Estimated by a model fitted to DFT

Q: What does ML-r2SCAN+rVV10 give for hexagonal Ti2AlC(0001) with a cubic LaZn(100) overlayer?
A: The separation work is 3.3 J/m².

Task: estimate the ML-r2SCAN+rVV10 result for hexagonal AuSn(0001) with a rhombohedral MoB2(10-14) overlayer.
Answer: separation work 2.2 J/m²